Machine-learning estimates, not calculations

{"compound": "HfO2", "space_group": "P2_1/c", "system": "Ru interstitial migration, monoclinic, charge state +2", "method": "ML-estimated HSE06", "migration barrier [eV]": 3.88}
{"compound": "Al2O3", "space_group": "R-3c", "system": "Zn migration by the vacancy mechanism, corundum, on Al's site, paired with a vacancy of Al, charge -3", "method": "ML-r²SCAN", "migration barrier [eV]": 2.43}
{"compound": "ZrO2", "space_group": "P2_1/c", "system": "Si interstitial migration, monoclinic, charge state -2", "method": "ML-r²SCAN", "migration barrier [eV]": 1.94}
{"compound": "Ge", "space_group": "Fd-3m", "system": "Nb interstitial migration, diamond-cubic, charge state -1", "method": "ML-estimated r²SCAN", "migration barrier [eV]": 1.42}